According to ML-r²SCAN, orthorhombic Au2Y2Se3O9 [No. 70] has a stiffness coefficient c66 of 25.2 GPa. At the ML-r²SCAN level, Y2Fe3IrSi4 [P-4m2] shows a stiffness coefficient c66 of 96.7 GPa. According to ML-r²SCAN, CoCu3 [C2/m] has a stiffness coefficient c66 of 85.8 GPa. According to ML-r²SCAN+rVV10, orthorhombic C4H10AuO2PSe2 [No. 45] has a stiffness coefficient c66 of 6.8 GPa.